Estimates, from a fitted model

Columns: ML-estimated Debye temperature [K]; ML-estimated atomic volume [Å³]; ML-estimated heat of formation [eV per atom]
Eu$_{6}$Pt$_{7}$Ga$_{16}$ | 213 19.59 -0.81
TaSe$_{1.68}$S$_{0.32}$ | 201 21.5 -0.96
MgZn2AsS4 (F-43m) | 310 21.0 -0.93
Fe$_{0.15}$Mn$_{0.85}$S | 301 19.50 -0.92
Sr22H2S3O2F10 | 261 24.7 -2.26
Cl$_{13}$Ca | 152 29.1 -0.67
InAuS$_{2}$ | 178 23.1 -0.44
Ca$_{3}$Co$_{2}$Si$_{3}$O$_{12}$ | 728 10.59 -2.90
GdB$_{2}$Ni$_{3}$ | 466 11.63 -0.49
cubic YCoCu$_{4}$ (F$\bar{4}$3m) | 326 14.31 -0.17
Pb$_{2}$Pt$_{3}$ | 192 19.65 -0.28
BaCo(MoO$_{4}$)$_{2}$ | 307 14.71 -2.21
W$_{3}$B | 426 12.93 -0.18
K$_{2}$S$_{3}$P$_{3}$ | 217 26.2 -0.74
Nb$_{5}$B$_{2}$Si | 559 14.07 -0.70
SrIn$_{3}$Cu | 228 24.6 -0.36
tetragonal Ba$_{2}$Cu$_{6}$P$_{5}$ (I4/mmm) | 291 17.48 -0.51
Mo$_{0.96}$F$_{0.04}$C | 747 10.36 -0.22
LiAu$_{2}$Ge | 170 15.93 -0.32
ScCu$_{4}$Au | 298 13.80 -0.31
CrSeBr (chromium selenide bromide) | 213 23.5 -0.86
SrPtSb$_{2}$ | 219 26.1 -0.83
AsRh$_{2}$ | 334 14.65 -0.47
LaTi$_{3}$PtC | 325 17.34 -0.72
Bi2PdPt0.99Au0.01 | 162 22.0 -0.35
PrRb$_{2}$Ge$_{2}$ | 166 34.6 -0.48
Ti$_{3}$Al$_{0.67}$Ga$_{0.33}$ | 468 16.73 -0.29
KNd(SeO$_{4}$)$_{2}$ | 320 14.59 -1.81
MgGe$_{6}$Ni$_{6}$ | 397 13.47 -0.32
Co$_{3}$Ga | 368 11.72 -0.17
NiBi2 (Pnnm) | 165 23.4 -0.03
Fe$_{2}$Ti$_{2}$O$_{5}$Se$_{2}$ | 374 14.08 -2.08